Estimated by a model fitted to DFT

A carbon substitutional on germanium adjacent to a bromine substitutional on oxygen in alpha-quartz germanium(IV) oxide [P3$_1$21] was studied in ML-predicted hybrid DFT (HSE06) (remark: shallow levels aren't counted), where its (0/-) defect level below the bottom of the conduction band equals 0.24 eV. Within ML-estimated hybrid DFT (HSE06), hydrogen at an interstitial site adjacent to a rhenium substitutional on hafnium in monoclinic hafnium(IV) oxide [P2$_1$/c] (remark: shallow levels aren't counted) is found to have a (0/-) defect level below the bottom of the conduction band of 1.57 eV. Iron at an interstitial site adjacent to a vacancy on the indium sublattice in c-diindium trioxide was studied in ML-predicted hybrid DFT (HSE06) (remark: shallow levels aren't counted), where its (+/-) defect level below the bottom of the conduction band equals 0.91 eV.